Learned estimates of DFT results for real and hypothetical materials (not simulated directly)

ML-r2SCAN+rVV10 predicts that LaPtSn2 (space group P2/m) has a shear modulus of 37 GPa.

ML-r2SCAN predicts that BaAgScSeS2 (space group Cmcm) (at 300 K) has an isotopically pure lattice thermal conductivity of 1.7 W/(m K).

ML-r2SCAN gives the (1 0 0) face of silver aluminum oxide (AgAl₁₁O₁₇) (space group Cmcm) an ionization energy of 5.9 eV.

ML-r2SCAN gives neutral Va(O) in strontium indium tantalum oxide (SrInTaO₅) (space group C2/c) (O-rich) a formation energy of 3.8 eV.

ML-r2SCAN+rVV10 gives CuZn(110) on Ti2N(111) (anti-rutile structure) (remark: this method failed a lab check) a work of separation of 2.5 J/m².

an ML model of a dielectric-dependent hybrid + SOC predicts that the Na₀.₅K₀.₅TaO₃–LaGaO₃ heterointerface, strained to GdScO₃ (001) (remark: this method failed a lab check) has a hole barrier from the first layer into the second of -0.1 eV.

ML-r2SCAN predicts that ErZnPO (space group R-3m) (at 300 K) has an isotopically pure lattice thermal conductivity of 8 W/(m K).

ML-r2SCAN predicts that GaIn3HfTe8 (space group R3m) (remark: without LO-TO splitting) has a highest zone-center phonon of 206 cm⁻¹.

ML-r2SCAN+rVV10 gives amorphous S13As8Se79 (remark: a learned potential made the glass) a density of 4.0 g/cm³.

ML-HSE06 predicts that cesium rubidium tantalum telluride (CsRb₂TaTe₄) (space group Pnma) has a predicted band gap of 2.2 eV.

ML-r2SCAN gives the (0 0 1) face of zirconium titanium nitride (Zr₂TiN) (space group Immm) a surface energy of 1.9 J/m².

ML-r2SCAN with HSE06 band edges predicts that the H-terminated diamond (100)/Zn interface (remark: this method failed a lab check) has an electron barrier of 4.9 eV.